Surrogate-model predictions

compound, system, theory, "binding energy Eb ((v_O–Be_i)[+4] from v_O[+2] + Be_i[+2], positive if bound) [eV]"
ferroelectric orthorhombic HfO2, Be–vacancy defect pair (Be_i–v_O), ML-predicted DFT-HSE06, -0.43